Rough figures, taken from calculations and perturbed at random.

Result for Br-doped Cu at 750 K, approximate r²SCAN level, Gibbs free energy of grain boundary segregation: -0.99 eV.
The approximate HSE value of the association energy (energy released on pairing) for E<sub>F</sub> at midgap for the H<sub>i</sub>-H<sub>i</sub> associate in zinc blende ZnTe is 2.38 eV.
In the case of R-3m RbLuO<sub>2</sub>(0001) covered by P6<sub>3</sub>mc InN(10-10), the interface separation energy from approximate r2SCAN+rVV10 is 0.91 J m-2.
We consider interfacial Ge occupying Al or Ga lattice sites in the Al<sub>0.25</sub>Ga<sub>0.75</sub>As/GaAs(001) heterostructure (1.56 x 10^14 cm^-2), for which the approximate HSE bulk-to-interface segregation energy ΔE<sub>seg</sub> (GaAs bulk reference) is 0.0 eV.
